## CsTlZnSb$_{6}$Te$_{6}$Se$_{6}$ [No. 2]
ML-HSE06 results
estimated bandgap: 1.15 eV